Rough figures, taken from calculations and perturbed at random

formula & system & method & binding energy (positive if they attract) (Lu_Hf(-1) + Ti_Hf(-2) → Lu_Hf–Ti_Hf(-3)) [eV] \\
\hline
monoclinic HfO2 & nearest-neighbour pair of Ti occupying one Hf site and Lu substituting for Hf & approximate HSE06 & -0.2 \\